Surrogate-model predictions

β-Si3N4 (space group P63/m), Ba on Si's site next to Sn on Si's site by estimated HSE06 => binding energy (positive if they attract) (Ba_Si(-1) + Sn_Si(0) → Ba_Si–Sn_Si(-1)) 0.28 eV
zincblende BN, manganese interstitial complexed with the copper interstitial by estimated HSE06 => binding energy (positive if they attract) (between neutral defects) 1.96 eV
SiC (space group F-43m), Ni migration by the vacancy mechanism, 3C, on C's site, paired with a vacancy of C, charge +2 by estimated r2SCAN => migration barrier 5.5 eV
wurtzite ZnO (space group P6$_{3}$mc), fluorine interstitial complexed with a sodium dopant on a zinc site by surrogate HSE06 (remark: shallow levels aren't counted) => transition level below conduction band (0/-1) 1.85 eV
baddeleyite (ZrO$_{2}$), interstitial zirconium complexed with a fluorine dopant on an oxygen site by ML-predicted HSE06 => binding energy (positive if they attract) (F_O(+1) + Zr_i(0) → F_O–Zr_i(+1)) 0.28 eV
cubic In$_{2}$O$_{3}$, titanium dopant on an indium site complexed with an indium-on-oxygen antisite by ML-predicted HSE06 (remark: shallow levels aren't counted) => transition level above valence band (+2/+1) 1.8 eV
HfSiO4 (space group I41/amd), Ag on Si's site next to P on Si's site by surrogate HSE06 => binding energy (positive if they attract) (Ag_Si(-3) + P_Si(+1) → Ag_Si–P_Si(-2)) 0.97 eV
monoclinic Ga$_{2}$O$_{3}$, chlorine interstitial complexed with a lithium dopant on a gallium site by ML-predicted HSE06 => binding energy (positive if they attract) (Li_Ga(-1) + Cl_i(+1) → Li_Ga–Cl_i(0)) 1.83 eV
rutile SnO$_{2}$ (space group P4$_{2}$/mnm), silicon dopant on an oxygen site complexed with a beryllium dopant on a tin site by ML-estimated HSE06 => binding energy (positive if they attract) (Be_Sn(-2) + Si_O(+2) → Be_Sn–Si_O(0)) 3.62 eV
wurtzite AlN (space group P6$_{3}$mc), nickel interstitial complexed with a lithium dopant on an aluminum site by ML-predicted HSE06 (remark: shallow levels aren't counted) => transition level below conduction band (+1/0) 4.7 eV
alpha-Al$_{2}$O$_{3}$ (space group R$\bar{3}$c), gallium dopant on an oxygen site complexed with a cadmium dopant on an aluminum site by surrogate HSE06 (remark: shallow levels aren't counted) => transition level above valence band (-2/-3) 6.7 eV
diamond cubic Si, nitrogen interstitial complexed with substitutional platinum by ML-predicted HSE06 => binding energy (positive if they attract) (between neutral defects) 1.47 eV